Rough figures, taken from calculations and perturbed at random.

At the approximate PBE0 level, the association energy for F_O¹⁺ + F_O¹⁺ ⇌ (F_O-F_O)²⁺ (isolated defects minus complex) for F on O's site next to F on O's site in theta-Al2O3 (C2/m) is -0.35 eV.
The approximate HSE functional places the E_seg (relative to bulk In₀.₅Al₀.₅As) for O substituting for As at the In₀.₅Al₀.₅As/In₀.₅Ga₀.₅As(001) heterointerface (1.44×10¹⁴ cm⁻²) at -0.08 eV.
At the approximate r2SCAN+rVV10 with HSE06 band edges level, the Ev(GaTe) - Ev(TiNBr) for TiNBr on GaTe (remark: unreliable, as it has next to no gap; this method failed a lab check: barrier for holes) is about 1.10 eV.
Within approximate r²SCAN, the charge-state transition level (2+/1+) referenced to the VBM for a complex of a W dopant on an In site and a vacancy on the Zn sublattice in InGaZnO₄ (P2/m, ordered alloy) comes to -0.2 eV.
For reference, the approximate r2SCAN (VASP, relaxed, force limit: 0.02, k points: 4, spin orbit: False) segregation energy with respect to a bulk site for the Sb-doped a-Ni₀.₅₀Si₀.₅₀/Si contact (sample 3, dopant on Si site 1 in plane 3, with 4 Si neighbors) is -0.7 eV.
With exchange and correlation described by approximate r2SCAN+rVV10, the work of separation for the La₂Si₂O₇ (011) (P2₁/c)/Ba₄Sb₂O (001) (I4/mmm) interface is about 1.5 J/m^2.
Evaluating the Gibbs free energy of grain boundary segregation for ruthenium containing dissolved oxygen at 400 kelvin with approximate r²SCAN gives -1.22 eV.
When cobalt containing dissolved boron at 700 kelvin is treated with approximate r²SCAN, the Gibbs free energy of grain boundary segregation is about -1.9 eV.
Here the metastable charge-state transition level (2+/1+) referenced to the VBM for a complex of a Cl dopant on an O site and H at an interstitial site in monoclinic ZrO₂ is given by approximate r²SCAN as about 3.80 eV.
Going by approximate HSE, the dopant energy difference (Si₀.₇₅Ge₀.₂₅ interior minus Si interior) for interfacial O_i in Si₀.₇₅Ge₀.₂₅/Si(110) (1.19×10¹⁴ cm⁻²) (remark: the alloy is an ordered stand-in) should be about -0.11 eV.
The approximate HSE06 with spin–orbit coupling number for the Ec(GaAs) - Ec(Al₀.₈₇₅Ga₀.₁₂₅P) of the Al₀.₈₇₅Ga₀.₁₂₅P/GaAs interface grown on GaAs(001) is about -0.01 eV.
Applied to a complex of substitutional P and substitutional Sb in diamond-cubic Ge (Fd3̄m), approximate HSE gives the charge-state transition level (2+/0) referenced to the VBM as about 0.05 eV.
For reference, the approximate HSE highest transition-state energy among solute hops for diffusion of Te-site Se via Te vacancies in zincblende ZnTe (neutral charge state) is 1.98 eV.
Our approximate r²SCAN estimate of the energy on the substitutional site in the interior of Si relative to the main interface site for Pb substituting for Ge or Si at the Ge/Si(001) heterointerface (1.69×10¹⁴ cm⁻²) is 0.1 eV.
For a vertical HfSe₃/HfSe₂ heterostructure of monolayers (remark: this method failed a lab check: barrier for holes), we find the approximate r2SCAN+rVV10 with HSE06 band edges Ev(HfSe₂) - Ev(HfSe₃) to be about -0.4 eV.
For a system consisting of Al on Mg's site next to a vacancy of Mg in MgO (Fm-3m), the approximate HSE association energy for Al_Mg¹⁺ + V_Mg¹⁺ ⇌ (Al_Mg-V_Mg)²⁺ (isolated defects minus complex) is 0.11 eV.
